Estimated by a model fitted to DFT

Calculations on interstitial N next to a single Hf atom replacing Zr in monoclinic ZrO2 with ML-estimated HSE06 yield a Fermi-level-dependent binding energy at the conduction band's bottom of 0.04 eV.
With surrogate r2SCAN, we obtain for Fe_int in charge state +3 in BeO (space group P63mc) (wurtzite) a migration barrier of 1.6 eV.
Calculations on the 1NN complex of Cu at an interstitial site with substitutional Zr on the Hf site in o-HfO2 (space group Pca21) with ML-HSE06 yield a binding energy (positive if they attract) (Zr_Hf(-1) + Cu_i(-1) → Zr_Hf–Cu_i(-2)) of 0.28 eV.
With ML-predicted HSE06, we obtain for a missing O atom beside Te at an O site in hexagonal La2O3 a charge-neutral pair binding energy of 0.68 eV.
With surrogate r2SCAN, we obtain for Mn_i [0] in AlN (wurtzite) a migration barrier of 1.31 eV.
With ML-predicted HSE06, we obtain for the 1NN complex of the Sc_Si substitutional defect with substitutional Hf on the Si site in HfSiO4 (space group I41/amd) (remark: shallow levels aren't counted) a -1/-2 thermodynamic level (from VBM) of 6.9 eV.
With ML-predicted HSE06, we obtain for F on As's site next to Se on As's site in cubic GaAs (remark: shallow levels aren't counted) a ε(+1/-1) referenced to the valence band edge of 1.03 eV.
With ML-predicted r2SCAN, we obtain for Cr_i^0 in SiC (space group F-43m) (3C) a migration energy of 3.33 eV.
With surrogate HSE06, we obtain for substitutional tungsten on the indium sublattice beside tantalum substituting for gallium in InGaZnO4 (space group P2/m) (an ordered alloy) (remark: shallow levels aren't counted) a +5/+4 level relative to the VBM of 1.58 eV.
Calculations on Ag on Ga's site next to P on N's site in wurtzite GaN (space group P63mc) with ML-HSE06 yield a complex binding energy, Ag_Ga(+1) + P_N(+1) → Ag_Ga–P_N(+2) of 1.91 eV.
With estimated HSE06, we obtain for a complex of the Na_Al substitutional defect and Ta substituting for Al at nearest-neighbour separation in α-Al2O3 (remark: shallow levels aren't counted) a location of ε(+2/+1) above the valence band edge of 0.57 eV.
With ML-estimated r2SCAN, we obtain for Si-site Be with an adjacent Si vacancy with charge -1 in Si (diamond-cubic) an activation energy for migration of 1.71 eV.
Calculations on the Mg_Hf-H_i complex in HfZrO4 (space group Pc) (an ordered alloy) with ML-predicted HSE06 yield a charge-conserving binding energy for Mg_Hf(+1) + H_i(+1) → Mg_Hf–H_i(+2) of 0.37 eV.
Calculations on Sr occupying one Zn site paired with the N-on-O substitution at nearest-neighbour distance in wurtzite ZnO with ML-predicted HSE06 yield a complex binding energy, N_O(0) + Sr_Zn(0) → N_O–Sr_Zn(0) of 0.11 eV.
Calculations on a nearest-neighbor pair of interstitial O and an extra, interstitial Cu atom in quartz-type GeO2 with surrogate HSE06 yield a complex binding energy for total charge +2 of 0.14 eV.
With ML-estimated HSE06, we obtain for a vacancy of Te next to interstitial Co in zinc-blende CdTe (space group F-43m) a binding energy (positive if they attract) (Fermi level at the conduction band's bottom) of 0.57 eV.